Calculated results with some random noise added

approximate HSE06 run on sphalerite (ZnS), sodium on the zinc site next to interstitial hydrogen finished: equilibrium binding energy at the conduction band's bottom = -0.22 eV
approximate HSE06 run on beta-Si3N4 (P63/m), Ti in place of one Si atom beside substitutional Si on the N sublattice (remark: some electrons of Si_N–Ti_Si(-3) may be the host's own) finished: binding energy (attraction positive) for Si_N(-1) + Ti_Si(-2) → Si_N–Ti_Si(-3) = -0.08 eV